formula, symmetry, case, theory, remark, result
amorphous Si79La21 oxynitride with 19% N, -, -, ML-r2SCAN with HSE06's shift, a learned potential made the glass; this method failed a lab check, estimated Tauc bandgap Eg 5.45 eV
ZnO(0001) with a PtAl2 overlayer, -, -, ML-r²SCAN, -, interface energy per unit area -2.58 J/m2
NpIrGe, Pnma, (210) surface, ML-RPBE, -, ΔE_O (RPBE) -1.05 eV
CsTlZnF4, "P2_1/m, monoclinic", -, ML-HSE06, -, electronic dielectric constant 2.55
Ag3In2(NbO4)3, "C2/c, monoclinic", -, ML-HSE06, -, estimated VBM–CBM gap 3.27 eV
Na2CuGaF7, C2/c, "Cu and Ga on each other's sites, charge: 0", ML-r²SCAN, -, site-exchange energy for two neighboring atoms 0.45 eV
Na2Cu4S3, "C2/m, monoclinic", substitutional oxygen impurity at the sulfur site, ML-HSE06, further charges may be stable, transition level ε(0/-1) measured from the VBM 0.84 eV
Mn5B6, "Cmmm, orthorhombic", (010) face, "ML-BEEF-vdW, on RPBE's structures", -, BEEF-vdW oxygen adsorption energy E_ads -0.40 eV